Surrogate-model predictions

crystal	space group	system	method	result
ordered Hf0.5Zr0.5O2	Pc	defect pair of a calcium atom occupying a hafnium lattice site and a scandium atom occupying a zirconium lattice site, ordered mixed crystal	ML-HSE06	association energy (Ca_Hf (q = -2) + Sc_Zr (q = -1) -> (Ca_Hf–Sc_Zr) (q = -3), positive = bound) -0.27 eV
carbon	Fd-3m	defect pair of platinum on a lattice site and an interstitial hydrogen atom	ML-predicted HSE06	association energy (p-type limit, E_F = E_v, positive = bound) 0.61 eV
α-Al2O3	R-3c	Be on Al's site next to Nb on Al's site	estimated HSE06	association energy (neutral defects, positive = bound) 4.63 eV
4H-carborundum	P63mc	defect pair of a chlorine atom occupying a carbon lattice site and a scandium atom occupying a silicon lattice site	estimated HSE06	association energy (Cl_C (q = -1) + Sc_Si (q = -1) -> (Cl_C–Sc_Si) (q = -2), positive = bound) 0.78 eV
diamond cubic Si	Fd-3m	Ag on Si's site next to Au on Si's site	surrogate HSE06	association energy (Ag_Si (q = 0) + Au_Si (q = +1) -> (Ag_Si–Au_Si) (q = +1), positive = bound) 1.63 eV
ferroelectric orthorhombic hafnium(IV) oxide	-	defect pair of a lithium atom occupying a hafnium lattice site and a sodium atom occupying a hafnium lattice site	ML-HSE06	association energy (Li_Hf (q = 0) + Na_Hf (q = 0) -> (Li_Hf–Na_Hf) (q = 0), positive = bound) 1.57 eV
cubic yttrium sesquioxide	Ia-3	defect pair of a copper atom occupying an yttrium lattice site and a germanium atom occupying an yttrium lattice site	surrogate HSE06	association energy (E_F = E_v + E_g/2, positive = bound) 1.01 eV
3C-gallium monophosphide	-	defect pair of a calcium atom occupying a gallium lattice site and an interstitial carbon atom	ML-HSE06	association energy (Ca_Ga (q = -1) + C_i (q = 0) -> (Ca_Ga–C_i) (q = -1), positive = bound) 0.48 eV
wurtzite zinc monoxide	-	defect pair of an interstitial nitrogen atom and a zinc self-interstitial	ML-predicted HSE06	association energy (E_F = E_v + E_g/2, positive = bound) 1.54 eV
indium gallium zinc oxide	P2/m	defect pair of a hafnium atom occupying an indium lattice site and a magnesium atom occupying an indium lattice site, ordered mixed crystal	ML-HSE06	association energy (neutral defects, positive = bound) 2.95 eV
diamond-cubic Ge	Fd-3m	B on Ge's site next to Sr on Ge's site	estimated HSE06	association energy (B_Ge (q = -1) + Sr_Ge (q = 0) -> (B_Ge–Sr_Ge) (q = -1), positive = bound) 0.66 eV
alpha-quartz GeO2	P3121	S on O's site next to interstitial H	ML-HSE06	association energy (neutral defects, positive = bound) 0.13 eV
BN	F-43m	Lu on B's site next to a vacancy of B	ML-estimated HSE06	association energy (E_F = E_v + E_g/2, positive = bound) 2.3 eV
alpha-tin(II) oxide	-	defect pair of a titanium atom occupying a tin lattice site and an yttrium atom occupying a tin lattice site	ML-estimated HSE06	association energy (neutral defects, positive = bound) 0.03 eV
wurtzite GaN	P63mc	Ge on Ga's site next to interstitial C	surrogate HSE06	association energy (Ge_Ga (q = +1) + C_i (q = 0) -> (Ge_Ga–C_i) (q = +1), positive = bound) 0.15 eV
low quartz (silicon(IV) oxide)	-	defect pair of an oxygen antisite on the silicon site and an interstitial copper atom	ML-estimated HSE06	association energy (O_Si (q = -2) + Cu_i (q = +1) -> (O_Si–Cu_i) (q = -1), positive = bound) 4.91 eV
beta-trisilicon tetranitride	-	defect pair of a bromine atom occupying a nitrogen lattice site and a hafnium atom occupying a silicon lattice site	estimated HSE06	association energy (Br_N (q = +2) + Hf_Si (q = 0) -> (Br_N–Hf_Si) (q = +2), positive = bound) 0.38 eV
β-gallium sesquioxide	C2/m	defect pair of a lithium atom occupying a gallium lattice site and a gallium vacancy	surrogate HSE06	association energy (Li_Ga (q = -2) + V_Ga (q = -1) -> (Li_Ga–V_Ga) (q = -3), positive = bound) -0.24 eV
bixbyite diindium trioxide	Ia-3	defect pair of an aluminum atom occupying an indium lattice site and a boron atom occupying an indium lattice site	estimated HSE06	association energy (neutral defects, positive = bound) 0.02 eV
rutile tin(IV) oxide	-	defect pair of a selenium atom occupying an oxygen lattice site and a titanium atom occupying a tin lattice site	surrogate HSE06	association energy (Se_O (q = +4) + Ti_Sn (q = 0) -> (Se_O–Ti_Sn) (q = +4), positive = bound) 1.07 eV
2H-moly disulfide	-	defect pair of a magnesium atom occupying a molybdenum lattice site and a niobium atom occupying a molybdenum lattice site	ML-HSE06	association energy (Mg_Mo (q = -1) + Nb_Mo (q = -1) -> (Mg_Mo–Nb_Mo) (q = -2), positive = bound) -0.28 eV
cubic gallium monoarsenide	-	defect pair of an arsenic antisite on the gallium site and a tantalum atom occupying a gallium lattice site	estimated HSE06	association energy (As_Ga (q = +1) + Ta_Ga (q = +1) -> (As_Ga–Ta_Ga) (q = +2), positive = bound) 0.12 eV
cubic BAs	F-43m	Li on B's site next to Lu on B's site	surrogate HSE06	association energy (E_F = E_v + E_g/2, positive = bound) 0.31 eV
monoclinic zirconium(IV) oxide	P21/c	defect pair of a lithium atom occupying a zirconium lattice site and an oxygen antisite on the zirconium site	surrogate HSE06	association energy (Li_Zr (q = -3) + O_Zr (q = -4) -> (Li_Zr–O_Zr) (q = -7), positive = bound) -1.18 eV